Surrogate-model predictions

formula, method, remark, work of separation [J/m²]
LaNbO4(010)/cubic GaN(110), ML-estimated r²SCAN+rVV10, -, 1.3
Nb(110)/ThSiO4(110), ML-estimated r²SCAN+rVV10, this method failed a lab check: work of separation, 1.7
Im-3m Cr(100) on Pnma TlF3(010), ML-estimated r²SCAN+rVV10, this method failed a lab check: work of separation, 5.6
F-43m GaP(111)B on R-3m Bi2Te2Se(0001), ML-estimated r²SCAN+rVV10, -, 0.4
Sb2Te(0001)/Ag2MoO4(111), ML-estimated r²SCAN+rVV10, this method failed a lab check: work of separation, 0.7
SiC(110) (F-43m)/Na2HgO2(001), ML-estimated r²SCAN+rVV10, -, 0.9
Sb2TeSe2(0001)/Zn2PN3(100), ML-estimated r²SCAN+rVV10, -, 0.5
AlP(110)/BaTe3(100), ML-estimated r²SCAN+rVV10, -, 0.4
Cd(0001)/Si-terminated Mo3Si(110), ML-estimated r²SCAN+rVV10, "this method has passed no lab check, and failed one on pairs that react", 1.4
TaRu(110)/SmRh(111), ML-estimated r²SCAN+rVV10, -, 3.9
Ni3P(110)/VTc(111), ML-estimated r²SCAN+rVV10, -, 4
PdGa(110)/CuBS2(101), ML-estimated r²SCAN+rVV10, this method failed a lab check: work of separation, 1.5
Ta(111)/VNi3(101), ML-estimated r²SCAN+rVV10, -, 5.6
AgGaS2(110)/ZnF2(110), ML-estimated r²SCAN+rVV10, -, 0.6
AuZn(110)/RuAl(100), ML-estimated r²SCAN+rVV10, -, 3.8
hexagonal Co(10-11)/GaPO4(10-12), ML-estimated r²SCAN+rVV10, this method failed a lab check: work of separation, 1.6
Pd3Sn(100)/Ti2O(01-11), ML-estimated r²SCAN+rVV10, -, 3.8
RbLaSe2(0001)/ε-GaSe(0001), ML-estimated r²SCAN+rVV10, -, 0.2
In(101) on BaWO4(101) (scheelite structure), ML-estimated r²SCAN+rVV10, this method failed a lab check: a work of adhesion's change between two substrates, 0.4
BaSnF6(11-20)/Bi2Sn2O7(110), ML-estimated r²SCAN+rVV10, -, 0.4
Ga(010)/CoSi(110), ML-estimated r²SCAN+rVV10, "this method has passed no lab check, and failed one on pairs that react", 2.2
Na(111)/MgCu2(111), ML-estimated r²SCAN+rVV10, -, 1.4
In(101)/Ba2ZnO3(001), ML-estimated r²SCAN+rVV10, this method failed a lab check: work of separation, 0.9
Na(110)/MgH2(101), ML-estimated r²SCAN+rVV10, this method failed a lab check: work of separation, 0.5
MgAu(100)/TaSb2(20-1), ML-estimated r²SCAN+rVV10, -, 1.7
P213 PdGa(110) on Fm-3m K2Te(111), ML-estimated r²SCAN+rVV10, this method failed a lab check: work of separation, 0.6
hexagonal Co(0001)/Na3Sb(10-10), ML-estimated r²SCAN+rVV10, this method failed a lab check: work of separation, 1.1
Fd-3m LaRh2(111) on Fd-3m HfW2(111), ML-estimated r²SCAN+rVV10, -, 5.1
Cu(111)/NaLuS2(10-14), ML-estimated r²SCAN+rVV10, this method failed a lab check: work of separation, 1
BeSe(110)/BaO2(001), ML-estimated r²SCAN+rVV10, -, 0.4
LuIr2(100)/Sr3As4(110), ML-estimated r²SCAN+rVV10, this method failed a lab check: work of separation, 2.4
Ti3AlN(111)/YNi2(110), ML-estimated r²SCAN+rVV10, -, 4.1